Estimates, from a fitted model

# ML-estimated electrical resistivity [μΩ-cm]
KCu4Te3 131
Ti0.0291V0.9409Sb2 118
Gd4Mg3Co2 115
Imma KHg1.6H0.4 81
P63/mmc HfZrInSi 37.8
Fe8PdTe8 305
ordered PrTmMg0.5Cd0.5Ge2 71
TaAl9Tl3In3W7 71